Estimates only: a machine-learned model predicted what each named method would give, and no value below is a calculation or measurement. Some random noise has been added.

Note on the Zn interstitial paired with substitutional H on the O site at nearest-neighbour distance in TiO2 (I41/amd): defect-pair binding energy (all species neutral, positive for attraction) with ML-predicted HSE06 is 1.3 eV.
The entry for a defect pair in TiO2 (I41/amd) with the Ru interstitial next to interstitial N (remark: all defects neutral) records the ML-predicted HSE06 pair binding energy as 3.5 eV.
The relaxed separation work that ML-predicted r2SCAN+rVV10 assigns to the interface between Pt(111) and baddeleyite-type HfO2(001) containing 13.3 atoms of C per square nanometre (remark: this method failed a lab check: a work of adhesion's change between two substrates) is 1.13 J/m².
For reference, the ML-predicted HSE06 pairwise binding energy for Bi substituting for Sb in the first coordination shell of the Cl-on-Sb substitution in GaSb (remark: all defects neutral) is 0.2 eV.
Going by ML-predicted r2SCAN+rVV10, the relaxed work of separation (impurity left on the energetically preferred surface) for HfO2(210) (polar orthorhombic hafnia structure) coated with TiAl(101), with Al impurities at 5.3e14 cm⁻² at the boundary (remark: this method failed a lab check: a work of adhesion's change between two substrates) should be 1.7 J/m².
The ML-predicted HSE06 number for the neutral-state binding energy of the F interstitial paired with the Zn interstitial at nearest-neighbour distance in silicon is 0.5 eV.
ML-predicted r2SCAN work of separation (relaxed separated slabs minus the joined interface, per unit area, with the impurity on its preferred side) for Pd(001) on rock salt-type CaO(001) with 3.5 Ti atoms per square nanometre between them (remark: not checked against measurements): 1.5 J/m².
The work of separation (relaxed, with the impurity staying on whichever surface gives the lower energy) obtained with ML-predicted r2SCAN+rVV10 for Rh(111) bonded to MgF2(101) (rutile structure) with 9.8 F atoms per square nanometre in between (remark: this method failed a lab check: a work of adhesion's change between two substrates) is 0.7 J/m².
Note that the ML-predicted r2SCAN relaxed film-substrate work of separation for the Sn(100)/TaC(001) (rock salt structure) stack with 9.2 F atoms per square nanometre between the layers (remark: not checked against measurements) is about 0.3 J/m².
With exchange and correlation described by ML-predicted HSE06, the defect-pair binding energy for Cu at a site normally held by Si directly beside the Mn_Si substitutional defect in SiGe (F-43m) (remark: all defects neutral) is 0.55 eV.
For the neutral-interstitial binding energy of Ge (Fd-3m) containing one C atom in an interstitial position attached to a vacancy with two As on neighbouring lattice sites, ML-predicted HSE06 yields 2.8 eV.
For a defect pair in GaP with the Zr-on-Ga substitution next to the N-on-P substitution, we find the ML-predicted HSE06 defect binding energy (pair and separate parts all uncharged, positive means bound) to be 1.5 eV.
The pair binding energy (energy of the isolated neutral defects minus that of the neutral pair) obtained with ML-predicted HSE06 for the first-neighbour pair formed by one Co atom in place of a host Si atom and an interstitial H atom in 4H-SiC is 3.7 eV.
In this work, the pairing energy (isolated neutral defects minus neutral pair, positive if bound) for the S interstitial with the Li_i defect as its nearest neighbour in In0.5Ga0.5As, with In and Ga in alternate (001) planes (the real alloy is mostly random) at the ML-predicted HSE06 level is 0.8 eV.
In the case of a pair of adjacent defects in SiGe (F-43m) comprising a single La atom replacing Si and S at a site normally held by Si, the association energy (energy released on pairing, with all species neutral) from ML-predicted HSE06 is 1.9 eV.
Q: What is the ML-predicted r2SCAN+rVV10 relaxed film-substrate work of separation for the TiN(001)/B-ended MgB2(0001) (aluminium diboride structure) interface with 11.2 B atoms per square nanometre (remark: this method has passed no lab check, and failed one on pairs that react)? A: 2.3 J/m2.
Property: bulk-to-interface transfer energy (dopant energy at the best interface site minus that in the semiconductor); system: Ga on the Si sublattice in the interfacial region of Ni2B/Si(111) (remark: an idealized interface); ML-predicted r2SCAN value: -1.0 eV.
